Surrogate-model predictions

We ran estimated HSE06 on interstitial Cl next to interstitial Cu in MgO (Fm-3m) and found that its complex binding energy ((Cl(i)–Cu(i))⁺ formed from Cl(i)⁰ + Cu(i)⁺, isolated defects minus complex) is 0.54 eV.